Estimates, from a fitted model

# ML-estimated fundamental gap [eV]
CaIrS3 (space group Pnma), 1.17
Al$_3$Ge$_3$La$_7$Se$_{21}$, 1.83
Zn$_{0.95}$Ga$_{0.05}$O, 3.33
Cu$_3$KSe$_2$, 1.20
HfLu$_2$S$_6$Sn, 1.47
KFe$_{0.6}$Ga$_{0.4}$As$_2$O$_7$, 2.75
P$_2$S$_6$TbTl, 2.57
As$_2$BiS$_6$Tl, 1.56